Estimates, from a fitted model

# ML-estimated Young's modulus [GPa]; ML-estimated bulk modulus [GPa]
Cs0.776CrN0.194 | 25.9 21
WHf<sub>2</sub> | 144 140
RbLi₂P₂ | 56 27
Co<sub>0.95</sub>Ni<sub>0.05</sub>Pd | 188 190
Ti<sub>0.38</sub>Al<sub>0.62</sub>C | 335 200
ZrTiSnC | 208 150
BaSm<sub>2</sub>Al<sub>2</sub>O<sub>7</sub> | 239 160
Sc2Ti2O7 | 258 200
Li<sub>9</sub>GdDy<sub>3</sub>Sb<sub>7</sub> | 80 46
Co1.63Cu0.37 | 200 170
Zr<sub>2</sub>CN | 424 240
Cu<sub>9</sub>Pd<sub>4</sub> | 132 160
RhC2N | 99 90
EuCdRu | 77 69
BiO | 76 72
TaNbCr<sub>1.7</sub>S<sub>0.3</sub>O<sub>8</sub> | 236 150